Surrogate-model predictions

[estimated DFT-HSE06] tetragonal SnO, C_O–Y_Sn pair: pair binding energy for E_F at the CBM (positive = bound) = 0.07 eV
[surrogate DFT-r2SCAN] SnO2 (space group P42/mnm), Cr migration by the interstitial mechanism, rutile, charge +2: migration barrier = 0.82 eV
[ML-estimated DFT-HSE06] beta-Ga2O3 (space group C2/m), Sb_Ga–Zr_Ga pair: pair binding energy for Sb_Ga[0] + Zr_Ga[+] → (Sb_Ga–Zr_Ga)[+] (positive = bound) = 0.17 eV
[estimated DFT-HSE06] monoclinic HfO2 (space group P21/c), Be_Hf–V_O pair (remark: shallow levels aren't counted): ε(0/−) − E_v = 4.64 eV